Approximate values from a learned model for real and hypothetical materials

At the ML-r2SCAN level, hexagonal La3Al3SiSnTe (space group No. 189) shows a longitudinal elastic wave velocity (v_l) of 4.43 km/s. According to ML-r2SCAN, tetragonal magnesium titanium nickel selenide MgTi6NiSe12 (space group No. 131) has a longitudinal elastic wave velocity (v_l) of 4.61 km/s. At the ML-r2SCAN+rVV10 level, monoclinic copper indium telluride Cu2InTe3 (space group No. 9) shows a longitudinal elastic wave velocity (v_l) of 3.60 km/s. According to ML-r2SCAN, tetragonal Ba-Sc-Zn compound BaScZn2 (space group No. 123) has a longitudinal elastic wave velocity (v_l) of 3.78 km/s. At the ML-r2SCAN level, monoclinic strontium lutetium oxide Sr2Lu2O5 (space group No. 11) shows a longitudinal elastic wave velocity (v_l) of 4.90 km/s. At the ML-r2SCAN level, monoclinic lanthanum copper aluminum silicide La3CuAl3Si2 (space group No. 12) shows a longitudinal elastic wave velocity (v_l) of 5.01 km/s. At the ML-r2SCAN level, hexagonal zinc tantalum nitride ZnTaN2 (space group No. 186) shows a longitudinal elastic wave velocity (v_l) of 5.98 km/s. According to ML-r2SCAN, MgTa4Ti4InN3 (space group P-6m2) has a longitudinal elastic wave velocity (v_l) of 5.55 km/s. At the ML-r2SCAN level, rhombohedral strontium yttrium niobate (space group No. 166) shows a longitudinal elastic wave velocity (v_l) of 6.46 km/s. According to ML-r2SCAN+rVV10, C9H10N2OS (space group P21) has a longitudinal elastic wave velocity (v_l) of 3.63 km/s. According to ML-r2SCAN+rVV10, cubic Cs2SeI6 (space group No. 225) has a longitudinal elastic wave velocity (v_l) of 2.28 km/s. According to ML-r2SCAN, Hf6ScAlPtN5 (space group P-6m2) has a longitudinal elastic wave velocity (v_l) of 5.58 km/s. At the ML-r2SCAN level, cubic Sb4NiGa12 (space group No. 229) shows a longitudinal elastic wave velocity (v_l) of 4.05 km/s. According to ML-r2SCAN, Mg7HfN6 (space group Ibam) has a longitudinal elastic wave velocity (v_l) of 7.23 km/s. According to ML-r2SCAN, trigonal SnHfY5C4S3 (space group No. 156) has a longitudinal elastic wave velocity (v_l) of 6.13 km/s. At the ML-r2SCAN level, trigonal Pd4Sn8Sr3Ba9O36 (space group No. 164) shows a longitudinal elastic wave velocity (v_l) of 6.38 km/s. According to ML-r2SCAN, rhombohedral gadolinium iridium boride GdIr12B6 (space group No. 166) has a longitudinal elastic wave velocity (v_l) of 5.01 km/s. At the ML-r2SCAN+rVV10 level, monoclinic In2Ag2TeSe3 (space group No. 5) shows a longitudinal elastic wave velocity (v_l) of 3.39 km/s. At the ML-r2SCAN level, Sc2IrSi (space group P21/m) shows a longitudinal elastic wave velocity (v_l) of 5.05 km/s. At the ML-r2SCAN+U level, MgMnNb(PO4)2F2 (space group P-1) shows a longitudinal elastic wave velocity (v_l) of 6.58 km/s. At the ML-r2SCAN level, tetragonal yttrium tin silicide Y2SnSi2 (space group No. 127) shows a longitudinal elastic wave velocity (v_l) of 4.89 km/s. According to ML-r2SCAN, monoclinic BaCuSe2O6 (space group No. 14) has a longitudinal elastic wave velocity (v_l) of 3.76 km/s. At the ML-r2SCAN level, Li2NiY (space group P3) shows a longitudinal elastic wave velocity (v_l) of 4.23 km/s. At the ML-r2SCAN level, Sr8V2Sn (space group C2/m) shows a longitudinal elastic wave velocity (v_l) of 3.07 km/s. At the ML-r2SCAN+U level, triclinic Cr3GeMo3Pt2O18 (space group No. 2) shows a longitudinal elastic wave velocity (v_l) of 6.01 km/s. At the ML-r2SCAN level, Ca4In8As8PdRh (space group P4/mmm) shows a longitudinal elastic wave velocity (v_l) of 4.06 km/s. At the ML-r2SCAN level, tetragonal niobium tin boride Nb2SnB2 (space group No. 128) shows a longitudinal elastic wave velocity (v_l) of 6.37 km/s. At the ML-r2SCAN level, monoclinic NpBa2Cs3Se3S3 (space group No. 8) shows a longitudinal elastic wave velocity (v_l) of 3.11 km/s. According to ML-r2SCAN+U, monoclinic strontium praseodymium titanium oxide Sr4PrTi5O15 (space group No. 12) has a longitudinal elastic wave velocity (v_l) of 8.00 km/s. According to ML-r2SCAN, Ti6InIr5RhAu6 (space group P-4m2) has a longitudinal elastic wave velocity (v_l) of 4.38 km/s. According to ML-r2SCAN+rVV10, orthorhombic calcium aluminum phosphide Ca3AlP3 (space group No. 62) has a longitudinal elastic wave velocity (v_l) of 6.47 km/s. According to ML-r2SCAN, monoclinic Au-Zn-Al compound Au5Zn2Al2 (space group No. 12) has a longitudinal elastic wave velocity (v_l) of 3.35 km/s.